ML-HSE06+SOC predicts that the junction between InₓGa₁₋ₓAs (x = 0.375) and Hg₀.₀₆₂₅Zn₀.₉₃₇₅S₀.₈₁₂₅Te₀.₁₈₇₅, strained to GaAs (001) (remark: this method failed a lab check) has a valence band offset (In₀.₃₇₅Ga₀.₆₂₅As relative to Hg₀.₀₆₂₅Zn₀.₉₃₇₅S₀.₈₁₂₅Te₀.₁₈₇₅) of 0.90 eV.

ML-r2SCAN with HSE06 band edges predicts that F on Se's site in Ca5SeS4 (C2/m) (remark: further charges may be stable) has a (0/+1) donor level above the valence band of 3.18 eV.

ML-HSE06 hybrid DFT predicts that fergusonite SmNbO₄ (remark: 4f levels left out) has a predicted band gap of 5.26 eV.

ML-HSE06+SOC predicts that the junction between InₓGa₁₋ₓAs (x = 0.8125) and In₀.₉₃₇₅Al₀.₀₆₂₅As₀.₂₅P₀.₇₅, strained to InP (001) (remark: this method failed a lab check) has a conduction band offset (In₀.₉₃₇₅Al₀.₀₆₂₅As₀.₂₅P₀.₇₅ relative to In₀.₈₁₂₅Ga₀.₁₈₇₅As) of 0.40 eV.